Estimates for ideal, clean interfaces

{"formula": "Cmcm titanium disilicide (010) on top of P63/mmc yttrium fluorosulfide (10-10)", "xc": "ML-predicted r2SCAN+rVV10", "remark": "this method failed a lab check: work of separation", "work per unit area to separate the interface into two free surfaces [J/m²]": 1.1}